Crystal; Symmetry; Theory; Result
C₁₀H₁₂MnN₂O₆; C2/c; ML-r²SCAN+rVV10; mh* 25 m₀
CsYbCoO₃; Cmcm; ML-r²SCAN+U; mh* 3 m₀
Sr₂ZrO₄; C2/m; ML-r2SCAN; mh* 2.3 m₀
Sc7In24AlS48; R3; ML-r2SCAN; mh* 3 m₀
NaMnInCl₄; P2₁/m; ML-r²SCAN+U+rVV10; mh* 1.8 m₀
Cd₃Al₂F₁₂; Ia3̄d; ML-r²SCAN+rVV10; mh* 10 m₀
Co₂Mn(PO₄)₂; P2₁/c; ML-r²SCAN+U; mh* 14 m₀
C14H30N2O14; P-1; ML-r²SCAN+rVV10; mh* 11 m₀
SnSiAs₂; P312; ML-HSE06 with spin-orbit coupling where it matters, averaged at 300 K, over all directions; direction-averaged hole mass from HSE06 0.32 m₀
Ba₂GaHP₄O₁₄; P1̄; ML-r2SCAN; mh* 8 m₀
LiLuS₂; Pnnm; ML-r²SCAN+rVV10; mh* 0.8 m₀
Cr3IrO6; P21/m; ML-r²SCAN+rVV10; mh* 4 m₀